Task: estimate the ML-r2SCAN+rVV10 result for amorphous Ge32Te48Se20 (remark: a learned potential made the glass).
Answer: ρ 5.1 g/cm3

Q: What does ML-r2SCAN+rVV10 give for amorphous Si62Al21B17 oxide (remark: a learned potential made the glass)?
A: The ρ is 2.2 g/cm3.

Task: estimate the ML-r2SCAN+rVV10 result for amorphous As46Sb11Te28Se15 (remark: a learned potential made the glass).
Answer: ρ 5.2 g/cm3

Q: What does ML-r2SCAN give for amorphous Fe46B29Co16Al9 (remark: a learned potential made the glass)?
A: The ρ is 6.8 g/cm3.

Q: What does ML-r2SCAN+rVV10 give for glassy Si<sub>0.74</sub>Zr<sub>0.17</sub>Mg<sub>0.05</sub>Al<sub>0.04</sub>O<sub>1.22</sub>N<sub>0.47</sub> (remark: a learned potential made the glass)?
A: The ρ is 3.1 g/cm3.

Task: estimate the ML-r2SCAN+rVV10 result for amorphous Fe41Ba36La23 oxide (remark: a learned potential made the glass).
Answer: ρ 5.5 g/cm3

Task: estimate the ML-r2SCAN+rVV10 result for glassy Zr<sub>0.87</sub>Ti<sub>0.13</sub>O<sub>0.98</sub>N<sub>0.68</sub> (remark: a learned potential made the glass).
Answer: ρ 5.4 g/cm3

Q: What does ML-r2SCAN+rVV10 give for glassy Al<sub>2</sub>O<sub>3</sub>–GeO<sub>2</sub>–HfO<sub>2</sub> (50.4 mol% Al<sub>2</sub>O<sub>3</sub>, 36.1 mol% GeO<sub>2</sub>, 13.5 mol% HfO<sub>2</sub>) (remark: a learned potential made the glass)?
A: The ρ is 4.3 g/cm3.

Task: estimate the ML-r2SCAN+rVV10 result for glassy ZnO–ZrO<sub>2</sub>–Al<sub>2</sub>O<sub>3</sub>–In<sub>2</sub>O<sub>3</sub> (42.8 mol% ZnO, 41.6 mol% ZrO<sub>2</sub>, 8.1 mol% Al<sub>2</sub>O<sub>3</sub>, 7.5 mol% In<sub>2</sub>O<sub>3</sub>) (remark: a learned potential made the glass).
Answer: ρ 5.4 g/cm3

Q: What does ML-r2SCAN+rVV10 give for amorphous Ta54Y33Zr13 oxide (remark: a learned potential made the glass)?
A: The ρ is 7.0 g/cm3.

Q: What does ML-r2SCAN+rVV10 give for amorphous Sr59Ta41 oxide (remark: a learned potential made the glass)?
A: The ρ is 6.0 g/cm3.

Task: estimate the ML-r2SCAN+rVV10 result for glassy HfO<sub>2</sub>–Sc<sub>2</sub>O<sub>3</sub> (94.2 mol% HfO<sub>2</sub>, 5.8 mol% Sc<sub>2</sub>O<sub>3</sub>) (remark: a learned potential made the glass).
Answer: ρ 9.0 g/cm3

Task: estimate the ML-r2SCAN+rVV10 result for glassy Ga<sub>2</sub>O<sub>3</sub>-In<sub>2</sub>O<sub>3</sub>-SnO<sub>2</sub> (molar ratio 34.1:24.6:41.3) (remark: a learned potential made the glass).
Answer: ρ 6.2 g/cm3

Q: What does ML-r2SCAN give for melt-quenched amorphous Co<sub>78</sub>B<sub>19</sub>P<sub>3</sub> (at.%) (remark: a learned potential made the glass)?
A: The ρ is 8.3 g/cm3.

Q: What does ML-r2SCAN+rVV10 give for glassy La<sub>2</sub>O<sub>3</sub>–HfO<sub>2</sub>–TeO<sub>2</sub>–ZrO<sub>2</sub> (47.1 mol% La<sub>2</sub>O<sub>3</sub>, 39.7 mol% HfO<sub>2</sub>, 8.8 mol% TeO<sub>2</sub>, 4.4 mol% ZrO<sub>2</sub>) (remark: a learned potential made the glass)?
A: The ρ is 7.0 g/cm3.

Task: estimate the ML-r2SCAN+rVV10 result for glassy B<sub>2</sub>O<sub>3</sub>–HfO<sub>2</sub> (39.9 mol% B<sub>2</sub>O<sub>3</sub>, 60.1 mol% HfO<sub>2</sub>) (remark: a learned potential made the glass).
Answer: ρ 5.6 g/cm3